Estimated by a model fitted to DFT

Formula; Theory; Work of separation W_sep [J/m^2]
PdHg(101) [P4/mmm]/Ni3Se2(10-11) [R32]; surrogate r2SCAN+rVV10; 1.2